Estimated by a model fitted to DFT

Calculations on rhombohedral Ni3S2(10-11)/bcc V(100) with ML-r2SCAN+rVV10 yield an interface separation energy of 3.59 J/m2. Calculations on hexagonal Ti2AlC(0001)/fcc Rh(111) with ML-r2SCAN+rVV10 yield an interface separation energy of 6.02 J/m2.